Calculated results with some random noise added

Compound; System; Theory; Remark; Result
β-Ga₂O₃; S-Si pair (S_O–Si_Ga); approximate DFT-HSE06; "S_O–Si_Ga(+5) has rearranged away from the named sites; S_O–Si_Ga(+5) may not be converged; the host may rearrange around S_O–Si_Ga(+5); S_O(+4) may not be converged; the host may rearrange around S_O(+4)"; Eb (isolated defects minus complex) for S_O•••• + Si_Ga• ⇌ (S_O-Si_Ga)••••• -0.97 eV
monoclinic ZrO₂; Nb-F pair (Nb_Zr–Fᵢ); approximate DFT-HSE06; Nb_Zr–F_i can rearrange into a lower defect; acceptor ionization energy (0/-1) 3.94 eV
hafnon (HfSiO₄); B-P pair (B_Si–P_Si); approximate DFT-HSE06; -; Eb (isolated defects minus complex) for B_Si• + P_Si• ⇌ (B_Si-P_Si)•• -0.18 eV
zincblende GaP; O-vacancy pair (O_P–V_P); approximate DFT-HSE06; "O_P–v_P(-1) can rearrange into a lower defect; the host may rearrange around O_P–v_P(-1); O_P–v_P can rearrange into a lower defect; v_P can rearrange into a lower defect"; Eb (isolated defects minus complex) for O_P× + V_P′ ⇌ (O_P-V_P)′ 1.27 eV